ML estimates for possibly hypothetical materials (not first-principles results)

formula	space group	system	method	remark	result
junction between Si0.125Ge0.875 and Si0.1875Ge0.8125, (001) orientation, at the in-plane lattice constant of Si0.5Ge0.5	-	-	ML-HSE06 with spin–orbit coupling	this method failed a lab check	valence band offset of Si0.125Ge0.875 with respect to Si0.1875Ge0.8125 0.07 eV
Cu2Ge2O7	Cmc21, orthorhombic	(010) face, from the bulk band edges	ML-DFT-HSE06	-	valence band maximum below the vacuum level 8.79 eV
C14H19NO	P21	O vacancy, in the growth that favours it most	ML-r²SCAN with HSE06 band edges	further charges may be stable	defect formation energy with EF halfway between the VBM and CBM 1.38 eV
Au(111) deposited on LiO(0001)	-	-	ML-r²SCAN+rVV10 with HSE06 band edges	this method failed a lab check	electron injection barrier 3.33 eV
Ti6V3Cr3Sb4	P3, trigonal	-	ML-DFT-r2SCAN	-	plasma frequency ωp 1.55 eV
Ca3BN3	P4/mmm, tetragonal	v(N)	ML-DFT-HSE06	further charges may be stable	trap level Et − Ev (0/+) 1.29 eV
ML PtTe2/Sb(0001) interface	-	-	ML-r²SCAN+rVV10 with HSE06 band edges	this method failed a lab check	electron injection barrier 0.41 eV
gallium in gold at 550 K	-	-	ML-DFT-r2SCAN	-	Gibbs free energy of grain boundary segregation -0.29 eV